{"compound": "β-Al1.25In0.5Ga0.25O3/β-Al0.25In0.25Ga1.5O3 heterojunction (substrate: β-Ga2O3(010))", "method": "an ML model of a dielectric-dependent hybrid+SOC", "remark": "this method failed a lab check", "ΔE_v (β-Al1.25In0.5Ga0.25O3 relative to β-Al0.25In0.25Ga1.5O3) [eV]": -0.16}
{"compound": "YNp2C6", "space_group": "Immm", "method": "ML-r2SCAN+U", "plasma energy [eV]": 2.16}
{"compound": "InZnSb4", "space_group": "P2_1/c", "method": "ML-r2SCAN+rVV10", "bulk modulus B [GPa]": 44.1}
{"compound": "Co(NO3)2·2H2O", "space_group": "P2_1/c", "system": "N vacancy diffusion, ion charge: 2, path: the easiest", "method": "ML-r2SCAN+U on a learned potential's paths", "E_m [eV]": 1.50}
{"compound": "GaAs1−xPx (x = 0.8125)/InxGa1−xP (x = 0.0625) heterojunction (substrate: GaP(001))", "method": "ML-HSE06+SOC", "remark": "this method failed a lab check", "ΔE_c (In0.0625Ga0.9375P relative to GaAs0.1875P0.8125) [eV]": -0.01}
{"compound": "ZrTa2Sb4", "space_group": "I4/mmm", "system": "(100) surface", "method": "ML-r²SCAN", "work function [eV]": 4.50}
{"compound": "amorphous Ge28Si18S46Se8", "method": "ML-r2SCAN+D3", "remark": "a learned potential made the glass", "energy of formation (E_form) [eV/atom]": -0.34}
{"compound": "V2RuPt8", "space_group": "C2/m", "method": "ML-r²SCAN", "formation enthalpy [eV/atom]": -0.34}
{"compound": "SrZrxHf1−xO3 (x = 0.25)/Sr0.5Pb0.5Hf0.25Ti0.75O3 heterojunction (substrate: SrTiO3(001))", "method": "an ML model of a dielectric-dependent hybrid+SOC", "remark": "this method failed a lab check", "ΔE_v (SrZr0.25Hf0.75O3 relative to Sr0.5Pb0.5Hf0.25Ti0.75O3) [eV]": -1.42}
{"compound": "Cu5Sn2Te7", "space_group": "C2", "method": "ML-r2SCAN+rVV10", "formation enthalpy [eV/atom]": -0.15}
{"compound": "GdN", "space_group": "C2/m", "method": "ML-r2SCAN and HSE06", "total (electronic + ionic) dielectric constant": 67}
{"compound": "Na3Be3P11", "space_group": "C2221", "method": "ML-r2SCAN and r2SCAN+rVV10", "high-frequency dielectric constant": 7.10}
{"compound": "melt-quenched amorphous Si27Ga42S31", "method": "ML-HSE06", "remark": "a learned potential made the glass", "predicted bandgap without tail states [eV]": 2.20}
{"compound": "GdSi2 on O-terminated diamond(001)", "method": "ML-r2SCAN with HSE06 band edges", "remark": "this method failed a lab check; 4f levels left out", "Schottky barrier to the conduction band [eV]": 3.08}
{"compound": "RbTl(CrO4)2", "space_group": "R-3", "method": "ML-r²SCAN", "hole effective mass [mₑ]": 5.6}
{"compound": "Mg2Ga6Ni4SnRh5", "space_group": "Pc", "method": "ML-r²SCAN", "rigidity modulus [GPa]": 61}
{"compound": "MnPd7As2", "space_group": "I4/mmm", "system": "(001) surface", "method": "an ML model of the study of adsorption in HSE06 (starting from r2SCAN's structures)", "OH adsorption energy (HSE06) [eV]": 0.46}
{"compound": "SrZr0.25Sn0.75O3/Ba0.5Ca0.5Hf0.75Ge0.25O3 on La0.5Y0.5ScO3(001)", "method": "an ML model of a dielectric-dependent hybrid+SOC", "remark": "this method failed a lab check", "ΔE_c (Ba0.5Ca0.5Hf0.75Ge0.25O3 relative to SrZr0.25Sn0.75O3) [eV]": 0.92}
{"compound": "amorphous Fe91Ge9", "method": "ML-r²SCAN", "remark": "a learned potential made the glass", "formation energy relative to the pure elements [eV/atom]": 0.08}
{"compound": "orthorhombic BaPd(010)/cubic RhSi(110)", "method": "ML-r2SCAN+rVV10", "remark": "this method failed a lab check", "work of separation W_sep [J/m²]": 1.85}
{"compound": "RuNi3Be16Al4", "space_group": "P3m1", "method": "ML-r2SCAN, quasi-harmonic to first order", "r²SCAN orientation-averaged coefficient of linear thermal expansion at 300 K [10⁻⁶/K]": 9.6}
{"compound": "LaMg2InGe", "space_group": "I4mm", "method": "ML-r²SCAN", "predicted energy gap [eV]": 0.00}
{"compound": "amorphous As88La12 oxide", "method": "ML-r²SCAN", "remark": "a learned potential made the glass", "predicted E_g including tail states [eV]": 3.28}
{"compound": "YNi2In", "space_group": "P6_3/mmc", "method": "ML-r2SCAN+rVV10", "rigidity modulus [GPa]": 41.3}